Estimates for ideal, clean interfaces

We ran estimated r²SCAN+rVV10 on Fm-3m Rh2P(110) on Fm-3m NiSi2(110) and found that its separation work is 3.3 J/m^2. When GeSe (001) (Pnma) on TiS3 (001) (P2_1/m) is calculated with estimated r²SCAN+rVV10, the separation work is 0.2 J/m^2. When P63/mmc La(0001) on Fm-3m Rh(110) is calculated with estimated r²SCAN+rVV10, the separation work is 4.6 J/m^2. We ran estimated r²SCAN+rVV10 on the Sr (001)/TaC (001) (rock salt type) interface (remark: this method has passed no lab check, and failed one on pairs that react) and found that its ideal work of separation (W_sep) is 1.4 J/m^2. When CuGaS2 (101) (I-42d) on ZrSe3 (001) (P2_1/m) is calculated with estimated r²SCAN+rVV10, the separation work is 0.3 J/m^2. We ran estimated r²SCAN+rVV10 on Pnnm NiSb2(101) on Pmmn RuB2(001) and found that its separation work is 2.5 J/m^2. We ran estimated r²SCAN+rVV10 on RbAu (110) (Pm-3m) on BaO (100) (Fm-3m) and found that its separation work is 0.5 J/m^2. When Fm-3m PbTe(100) on Im-3 IrSb3(110) is calculated with estimated r²SCAN+rVV10, the separation work is 0.9 J/m^2. When Au (111) (Fm-3m) on CrO2 (100) (P4_2/mnm) is calculated with estimated r²SCAN+rVV10, the separation work is 1 J/m^2. When BiInO3 (010) (Pna2_1) on BiSe2 (100) (C2/m) is calculated with estimated r²SCAN+rVV10, the separation work is 1.1 J/m^2. We ran estimated r²SCAN+rVV10 on C2/m Nb2Se(001) on Fm-3m Pb(111) and found that its separation work is 0.8 J/m^2. When MnSb (10-11) (P6_3/mmc) on Na2S (111) (Fm-3m) is calculated with estimated r²SCAN+rVV10 (remark: this method failed a lab check: work of separation), the separation work is 0.6 J/m^2. When YMg (111) (Pm-3m) on NdTe (100) (Fm-3m) is calculated with estimated r²SCAN+rVV10, the separation work is 1.3 J/m^2. We ran estimated r²SCAN+rVV10 on CuMnAs (100) (P4/nmm) on Sn (110) (I4_1/amd) and found that its separation work is 1.6 J/m^2. When ZrTe (11-20) (P-6m2) on NiGe (001) (Pnma) is calculated with estimated r²SCAN+rVV10, the separation work is 1.6 J/m^2. We ran estimated r²SCAN+rVV10 on the AgMg (110)/CoO-terminated PtCoO2 (01−11) (delafossite type) interface (remark: this method has passed no lab check, and failed one on pairs that react) and found that its ideal work of separation (W_sep) is 2.3 J/m^2.